Formula & Space group & System & Functional & Result \\
\hline
thorium rhodium silicide (ThRhSi) & P$\bar{6}$2m, hexagonal & - & ML-PBEsol with spin–orbit coupling & resistivity ρ at 300 K 60 μΩ-cm \\
Ba2In12GaAu3 & I-4m2 & (101) surface & ML-DFT (r2SCAN) & workfunction 3.7 eV \\